Estimates for ideal, clean interfaces

compound; method; work of separation [J/m²]
C2/m Nb6C5(021) on Fd-3m ZrMo2(111); estimated r²SCAN+rVV10; 4.87